{"compound": "LaOBr(001)/Ag(111) interface", "method": "ML-r²SCAN+rVV10", "remark": "this method failed a lab check", "interfacial work of adhesion (bounded above by 2γ of the metal) [J m⁻²]": 0.366}
{"compound": "Cu2ZnIn2S5", "space_group": "C2221", "method": "ML-r²SCAN+rVV10 and r²SCAN", "polaronic hole mass [m0]": 0.81}
{"compound": "Sr2Pd4AgGa3", "space_group": "P-4m2", "method": "ML-DFT-r2SCAN", "root-mean-square Fermi velocity [×10⁵ m/s]": 6.24}
{"compound": "NaSrN", "space_group": "#186", "system": "evaluated at temperature T = 300 K", "method": "ML-r²SCAN+rVV10", "median group velocity v_g of the heat carriers [km/s]": 2.86}
{"compound": "K2CaCeO4", "space_group": "#10", "method": "ML-r²SCAN shifted to the HSE06 gap", "refractive index at 589 nm": 1.86}
{"compound": "TiNi9Al2", "space_group": "#123", "method": "ML-DFT-r2SCAN", "reflectivity at 450 nm [%]": 61.5}
{"compound": "ScAlVF6", "space_group": "#149", "method": "ML-r²SCAN+U", "vibrational Helmholtz energy A_vib at 600 K [meV atom⁻¹]": -61}
{"compound": "KTl2PaCl8", "space_group": "I-4m2", "method": "ML-r²SCAN shifted to the HSE06 gap", "ordinary index n_o at 589 nm (E ⊥ c)": 1.92}